- amorphous In63Ti16Ca12Al9 oxide: ML-r²SCAN+rVV10 (remark: a learned potential made the glass) E-modulus 106 GPa
- Si66C24H6N4 glass (mass density 2.366 g cm⁻³): ML-r²SCAN+rVV10 (remark: a learned potential made the glass) E-modulus 142 GPa